Rough figures, taken from calculations and perturbed at random

| compound | space group | case | theory | remark | result |
|---|---|---|---|---|---|
| c-In₂O₃ | - | nitrogen-for-oxygen substitution complexed with a tungsten-for-indium substitution | approximate HSE | - | binding energy of the complex (positive if bound) for Fermi level in the middle of the gap 1.22 eV |
| wurtzite AlN | P63mc | Ga on Al's site next to Y on Al's site | approximate HSE | - | binding energy of the complex (positive if bound) for (Ga_Al-Y_Al)⁺ from Ga_Al⁰ + Y_Al⁺ 0.13 eV |
| Cu2O | Pn-3m | N on O's site next to N on O's site | approximate HSE | - | binding energy of the complex (positive if bound) for (N_O-N_O)²⁻ from N_O⁻ + N_O⁻ -0.46 eV |
| 2H-WSe₂ | - | chlorine-for-selenium substitution complexed with interstitial hydrogen | approximate HSE | - | binding energy of the complex (positive if bound) for (Cl_Se-Hᵢ)²⁺ from Cl_Se⁺ + Hᵢ⁺ -0.96 eV |
| wurtzite GaN | - | indium-for-gallium substitution complexed with a vacant gallium site | approximate HSE | In_Ga–v_Ga can rearrange into a lower defect | binding energy of the complex (positive if bound) for (In_Ga-Va_Ga)³⁻ from In_Ga⁰ + Va_Ga³⁻ -0.03 eV |
| 4H-SiC | - | phosphorus-for-carbon substitution complexed with a vacant silicon site | approximate HSE | P_C–v_Si(0) can rearrange into a lower defect; P_C–v_Si can rearrange into a lower defect; v_Si can rearrange into a lower defect | binding energy of the complex (positive if bound) for (P_C-Va_Si)⁰ from P_C⁺ + Va_Si⁻ 2.67 eV |
| monoclinic HfZrO₄ | No. 7 | carbon-for-oxygen substitution complexed with a silicon-for-hafnium substitution, compositionally ordered alloy | approximate HSE | - | binding energy of the complex (positive if bound) for (C_O-Si_Hf)²⁺ from C_O²⁺ + Si_Hf⁰ 2.71 eV |
| monoclinic HfO2 | P21/c | Al on Hf's site next to Sn on Hf's site | approximate HSE | - | binding energy of the complex (positive if bound) for neutral pair from neutral constituents 0.42 eV |
| zinc-blende GaSb | F-43m | Si on Sb's site next to a vacancy of Ga | approximate HSE | Si_Sb–v_Ga can rearrange into a lower defect | binding energy of the complex (positive if bound) for neutral pair from neutral constituents 0.03 eV |
| monoclinic ZrO₂ | No. 14 | chlorine-for-oxygen substitution complexed with an yttrium-for-zirconium substitution | approximate HSE | the host may rearrange around Cl_O(+3); the host may rearrange around Y_Zr(+1) | binding energy of the complex (positive if bound) for (Cl_O-Y_Zr)⁴⁺ from Cl_O³⁺ + Y_Zr⁺ 1 eV |
| α-quartz SiO2 | P3221 | Al on Si's site next to Hf on Si's site | approximate HSE | - | binding energy of the complex (positive if bound) for (Al_Si-Hf_Si)⁻ from Al_Si⁻ + Hf_Si⁰ -0.25 eV |
| diamond cubic Si | - | substitutional tellurium atom complexed with interstitial carbon | approximate HSE | the host may rearrange around Te_Si–C_i(+1) | binding energy of the complex (positive if bound) for (Te_Si-Cᵢ)⁺ from Te_Si⁺ + Cᵢ⁰ 0.83 eV |
| zinc-blende InP | No. 216 | nitrogen-for-phosphorus substitution complexed with a silicon-for-indium substitution | approximate HSE | - | binding energy of the complex (positive if bound) for neutral pair from neutral constituents -0.26 eV |
| c-BN | - | carbon-for-boron substitution complexed with a sulfur-for-nitrogen substitution | approximate HSE | C_B–S_N(-2) can rearrange into a lower defect; C_B–S_N(-2) has rearranged away from the named sites; C_B–S_N can rearrange into a lower defect | binding energy of the complex (positive if bound) for Fermi level at the conduction band minimum 1.89 eV |
| zinc-blende GaP | F-43m | Mg on Ga's site next to a vacancy of Ga | approximate HSE | Mg_Ga–v_Ga(0) can rearrange into a lower defect; Mg_Ga–v_Ga can rearrange into a lower defect; v_Ga can rearrange into a lower defect | binding energy of the complex (positive if bound) for neutral pair from neutral constituents 0.98 eV |
| wurtzite ZnO | - | copper-for-zinc substitution complexed with a nitrogen-for-oxygen substitution | approximate HSE | - | binding energy of the complex (positive if bound) for (Cu_Zn-N_O)⁰ from Cu_Zn⁰ + N_O⁰ 0.76 eV |